Li₅NCl₂ in Immm, orthorhombic
functional: ML-r²SCAN
remark: without LO-TO splitting
ω_max(Γ): 692 cm-1